Task: estimate the ML-r2SCAN result for the a-SiO2/a-HfO2 interface with YO_x interlayer (remark: a learned potential made the glass; this method failed a lab check; the HfO2 is largely crystalline).
Answer: threshold shift -0.389 V

Q: What does ML-r2SCAN give for an amorphous SiO2/HfO2 gate stack with 75% Be–25% Ge oxide dipole layer (remark: a learned potential made the glass; this method failed a lab check; the HfO2 is largely crystalline)?
A: The threshold shift is 0.133 V.

Task: estimate the ML-r2SCAN result for an amorphous SiO2/HfO2 gate stack with 75% W–25% Ge oxide dipole layer (remark: a learned potential made the glass; this method failed a lab check; the HfO2 is largely crystalline).
Answer: threshold shift -0.193 V

Q: What does ML-r2SCAN give for amorphous SiO2/HfO2 with an oxide layer of 50% Nb and 50% Ti (remark: a learned potential made the glass; this method failed a lab check; the HfO2 is largely crystalline)?
A: The threshold shift is -0.164 V.

Task: estimate the ML-r2SCAN result for an amorphous SiO2/HfO2 gate stack with 75% La–25% Ti oxide dipole layer (remark: a learned potential made the glass; this method failed a lab check; the HfO2 is largely crystalline).
Answer: threshold shift -0.496 V

Task: estimate the ML-r2SCAN result for an amorphous SiO2/HfO2 gate stack with 50% In–50% W oxide dipole layer (remark: a learned potential made the glass; this method failed a lab check; the HfO2 is largely crystalline).
Answer: threshold shift -0.205 V

Task: estimate the ML-r2SCAN result for an amorphous SiO2/HfO2 gate stack with 75% Ca–25% Gd oxide dipole layer (remark: a learned potential made the glass; this method failed a lab check; the HfO2 is largely crystalline).
Answer: threshold shift -0.781 V

Q: What does ML-r2SCAN give for an amorphous SiO2/HfO2 gate stack with 75% Ce–25% Y oxide dipole layer (remark: a learned potential made the glass; this method failed a lab check; the HfO2 is largely crystalline)?
A: The threshold shift is -0.459 V.

Q: What does ML-r2SCAN give for an amorphous SiO2/HfO2 gate stack with 75% V–25% Nb oxide dipole layer (remark: a learned potential made the glass; this method failed a lab check; the HfO2 is largely crystalline)?
A: The threshold shift is -0.245 V.

Q: What does ML-r2SCAN give for the a-SiO2/a-HfO2 interface with InO_x interlayer (remark: a learned potential made the glass; this method failed a lab check; the HfO2 is largely crystalline)?
A: The threshold shift is -0.168 V.

Task: estimate the ML-r2SCAN result for amorphous SiO2/HfO2 with an oxide layer of Nb, at 3.6×10¹⁴ cations/cm² (remark: a learned potential made the glass; this method failed a lab check; the HfO2 is largely crystalline).
Answer: threshold shift -0.238 V

Task: estimate the ML-r2SCAN result for an amorphous SiO2/HfO2 gate stack with 75% Th–25% Be oxide dipole layer (remark: a learned potential made the glass; this method failed a lab check; the HfO2 is largely crystalline).
Answer: threshold shift -0.318 V